Machine-learning estimates, not calculations

o-HfO2 in Pca2_1, (Co_i + Ni_i) complex by surrogate HSE06 => binding energy (positive if they attract) (between neutral defects) 0.41 eV